ML-HSE06 + SOC predicts that Al0.0625Ga0.9375As0.4375Sb0.5625/Al0.0625Ga0.9375As0.0625Sb0.9375 on InP(001) (remark: this method failed a lab check) has a conduction band discontinuity ΔEc (positive if higher in the second layer) of 0.29 eV.
ML-r²SCAN with HSE06 band edges predicts that the WC/GaN (0001) metal-semiconductor junction (remark: this method failed a lab check) has an n-type SBH of 0.87 eV.
an ML model of a dielectric-dependent hybrid + SOC predicts that the interface of PbSn₀.₇₅Zr₀.₂₅O₃ with BiLu₀.₅Sc₀.₅O₃ grown on KTaO₃(001) (remark: this method failed a lab check) has a valence band discontinuity ΔEv (positive if higher in the first layer) of -0.40 eV.
ML-r²SCAN+U gives a neutral vacancy on the Ba sublattice (VBa) in Co₄Ti₃BaSe₁₂ (space group #204) (Ba-rich) a defect formation energy of 4.97 eV.
an ML model of a dielectric-dependent hybrid + SOC predicts that β-Al1.25Ga0.75O3/β-Al0.75In0.5Ga0.75O3 on β-Ga2O3(001) (remark: this method failed a lab check) has a conduction band discontinuity ΔEc (positive if higher in the second layer) of -1.04 eV.
ML-r²SCAN with HSE06's shift predicts that amorphous La50Ti37Ge13 oxide (remark: a learned potential made the glass; this method failed a lab check) has a predicted optical gap E_opt from Tauc extrapolation of 4.65 eV.
ML-r²SCAN with HSE06 band edges predicts that F at the O position (FO) in ordered SrZr₀.₅Ti₀.₅SiO₅ (space group #2) (remark: further charges may be stable) has a (+1/0) thermodynamic transition level above the valence band edge of 3.88 eV.
ML-hybrid DFT (HSE06) predicts that S on As's site in Ge2As2S7 (space group P-1) (remark: further charges may be stable) has an acceptor ionization energy (0/−1) of 1.36 eV.
ML-r²SCAN with HSE06 band edges predicts that a vacancy on the Bi sublattice (VBi) in Ga₂BiZnO₈ (space group #3) (in the growth that favours it most) (remark: further charges may be stable) has a ΔHf (EF = E_VBM + Eg/2) of 4.94 eV.
ML-HSE06 + SOC gives the interface of Ge₀.₉₆₈₇₅Si₀.₀₃₁₂₅ with In₀.₀₆₂₅Al₀.₂₅Ga₀.₆₈₇₅As grown on Si₀.₀₃Ge₀.₉₇(001) (remark: this method failed a lab check) a valence band discontinuity ΔEv (positive if higher in the first layer) of 0.67 eV.
ML-r²SCAN+rVV10 predicts that the (11-1) surface of C28H26N2O4Ti (space group C2) has an E_vac − E_VBM of 5.38 eV.
ML-DFT (r2SCAN) predicts that barium copper tin sulfide (space group #20) (at 300 K) has a κ_lat without phonon-isotope scattering of 1.39 W/mK.